Machine-learning estimates, not calculations

Crystal, System, Theory, Result
HfSiO4, "Cl on O moving with a neighbouring V_O [-1], zircon-type", ML-estimated r2SCAN, kinetic barrier to long-range diffusion 4.46 eV
wurtzite AlN, 1NN complex of the Hf_Al substitutional defect with interstitial Ni, estimated HSE06, energy released by the reaction Hf_Al(+1) + Ni_i(0) → Hf_Al–Ni_i(+1) 0.37 eV